## rhombohedral AgTaO₃ (space group #167), interstitial O
ML-HSE06 results
remark: further charges may be stable
donor level (1+/0) above Ev: 0.72 eV

## orthorhombic Zn₂SrP₂ (space group #36), interstitial P
ML-r²SCAN+rVV10 with HSE06 band edges results
remark: further charges may be stable
donor level (1+/0) above Ev: 0.42 eV

## chalcopyrite CdSiP₂, substitutional In impurity at the Cd site
ML-HSE06 results
remark: further charges may be stable
donor level (1+/0) above Ev: 2.01 eV

## monoclinic GaAl₂Sb₃ (space group #9), substitutional Si impurity at the Ga site
ML-r²SCAN+rVV10 with HSE06 band edges results
remark: further charges may be stable
donor level (1+/0) above Ev: 1.39 eV

## monoclinic Cu₃Mg₂SbO₆ (space group #12), O vacancy
ML-DD-RSH-CAM results
remark: further charges may be stable
donor level (1+/0) above Ev: 1.35 eV

## Sc3GaO6 (space group R-3), Tm on Sc's site
ML-r²SCAN with HSE06 band edges results
remark: further charges may be stable; 4f levels left out
donor level (1+/0) above Ev: 0.59 eV

## triclinic ErMgNbS₂O₁₁ (space group #2), interstitial Nb
ML-HSE06 results
remark: further charges may be stable; 4f levels left out
donor level (1+/0) above Ev: 3.86 eV

## BiAuSc2O6 (space group Cm), O vacancy
ML-HSE06 results
remark: further charges may be stable
donor level (1+/0) above Ev: 1.55 eV

## tetragonal CrBi₂O₄Cl (space group #123), antisite O on the Cl sublattice
ML-HSE06 results
remark: further charges may be stable
donor level (1+/0) above Ev: 0.61 eV

## orthorhombic Sr₃LuHf₂RhO₁₀ (space group #62), interstitial Rh
ML-r²SCAN with HSE06 band edges results
remark: further charges may be stable
donor level (1+/0) above Ev: 2.14 eV

## monoclinic Ni₂Mg₃F₁₀ (space group #12), antisite Ni on the Mg sublattice
ML-r²SCAN with HSE06 band edges results
remark: further charges may be stable
donor level (1+/0) above Ev: 1.51 eV

## Sr2La2O5 (space group C2/m), Sr on La's site
ML-DD-RSH-CAM results
remark: further charges may be stable
donor level (1+/0) above Ev: 1.08 eV

## Ag2GaAlSe4 (space group I-4), Si on Ga's site
ML-r²SCAN+rVV10 with HSE06 band edges results
remark: further charges may be stable
donor level (1+/0) above Ev: 1.86 eV

## triclinic Ca₂(Se₂O₅)(SeO₃) (space group #2), substitutional F impurity at the O site
ML-HSE06 results
remark: further charges may be stable
donor level (1+/0) above Ev: 2.57 eV

## rhombohedral Al₆Ge₅ (space group #167), substitutional As impurity at the Ge site
ML-HSE06 results
remark: further charges may be stable
donor level (1+/0) above Ev: 0.82 eV

## Mg2HgS3 (space group Fdd2), Al on Mg's site
ML-DD-RSH-CAM results
remark: further charges may be stable
donor level (1+/0) above Ev: 3.43 eV